| Crystal | Space group | System | Method | Remark | Result |
|---|---|---|---|---|---|
| Rb2Te4F11 | P-1 | - | ML-r2SCAN | without LO-TO splitting | highest optical phonon frequency at Γ 535 cm-1 |
| calcium orthogermanate | Fd-3m | neutral germanium-site vacancy, μ_Ge at the Ge-rich limit | ML-r2SCAN | - | formation energy E_f 10.38 eV |
| Y4Ti4CN7 | P4/mmm | - | ML-r2SCAN | - | formation energy from the elements -1.71 eV atom⁻¹ |
| film of Pt (001) on LaAlO3 (11−20) | - | - | ML-r2SCAN+rVV10 with HSE06 band edges | - | electron Schottky barrier 2.33 eV |
| crystalline Ti3Mo on an a-ZrO2 substrate | - | - | ML-r2SCAN | a learned potential made the glass; this method failed a lab check | EWF 3.60 eV |
| cubic MgAg (100)/orthorhombic PbZrO3 (001) contact | - | - | ML-r2SCAN+rVV10 with HSE06 band edges | this method failed a lab check | electron Schottky barrier 0.01 eV |
| crystalline Ti3AlC4 on amorphous HfSiO4 with 2 O/nm² between them | - | - | ML-r2SCAN | a learned potential made the glass; this method failed a lab check | EWF 3.79 eV |
| glassy tantalum magnesium oxide (Mg/(Ta+Mg) = 0.13) | - | - | ML-r2SCAN | a learned potential made the glass | per-atom formation energy -2.84 eV atom⁻¹ |
| rock-salt HoAs (100)/anti-Ruddlesden-Popper Ca4P2O (101), fit 2 | - | - | ML-r2SCAN+rVV10 | this method failed a lab check | work of interfacial separation 0.91 J/m2 |
| Tl on an a-HfO2 substrate | - | - | ML-r2SCAN | a learned potential made the glass; this method failed a lab check | EWF 3.83 eV |
| Cd4In2Te2Se5 | P4/mbm | neutral selenium-site vacancy, μ_Se at the Se-rich limit | ML-r2SCAN+rVV10 | - | formation energy E_f 2.22 eV |
| Zn2P2Te6 | R-3 | - | ML-r2SCAN and r2SCAN+rVV10 | - | static dielectric constant ε0 22.8 |